Estimates from a network trained on simulations for possibly hypothetical materials

## Ta-Pt compound TaPt5 (Cmmm, #65)
ML-DFT (r2SCAN) results
plasma frequency: 4.1 eV

## hafnium zirconium nitride (HfZr3N4) (P-3m1, #164)
ML-DFT (r2SCAN) results
plasma frequency: 4.0 eV

## Sc3NiO (Pmmn)
ML-DFT (r2SCAN) results
plasma frequency: 2.5 eV

## In-Ag-Al compound In5AgAl2 (I4/mcm, #140)
ML-DFT (r2SCAN) results
plasma frequency: 6.5 eV

## Hf-Th-Ta-La compound Hf3Th2TaLa6 (C2/m, #12)
ML-DFT (r2SCAN) results
plasma frequency: 3.1 eV

## ZnZr3Ir2 (P4/mmm)
ML-DFT (r2SCAN) results
plasma frequency: 4.2 eV

## Ta-Mn-Pt-Rh compound TaMn4Pt4Rh (I4/m, #87)
ML-DFT (r2SCAN) results
plasma frequency: 2.7 eV

## ZnNi4SnRh2W (C2/m, #12)
ML-DFT (r2SCAN) results
plasma frequency: 3.0 eV

## MnZn3 (P63/mmc)
ML-DFT (r2SCAN) results
plasma frequency: 5.3 eV

## La3ScGa2Sb6Pt8 (Cmc2_1, #36)
ML-DFT (r2SCAN) results
plasma frequency: 2.4 eV

## Ba2AlCuSiPd2 (P4_2/m, #84)
ML-DFT (r2SCAN) results
plasma frequency: 3.1 eV

## La-Ag-Mo-Ir compound LaAgMo2Ir11 (P-6m2, #187)
ML-DFT (r2SCAN) results
plasma frequency: 3.9 eV